{"compound": "amorphous Mg25.2B19.8O55", "method": "ML-r2SCAN+rVV10", "remark": "a learned potential made the glass", "formation energy relative to the pure elements [eV per atom]": -2.80}
{"compound": "amorphous Sn2Nb2O9 on 4H-SiC", "method": "ML-r2SCAN with hybrid band edges", "remark": "a learned potential made the glass; this method failed a lab check", "electron tunneling barrier [eV]": -0.55}